# Predictions of a model fitted to DFT for materials that may not exist

When a Sr_Ag center in AgAsCu2S4 (#121) is calculated with ML-r2SCAN with HSE06 band edges (remark: further charges may be stable), the (0/+) CTL above the VBM is 1.13 eV. When a Vac_Se center in BaCa5Se6 (#12) is calculated with ML-HSE (remark: further charges may be stable), the (0/+) CTL above the VBM is 2.57 eV.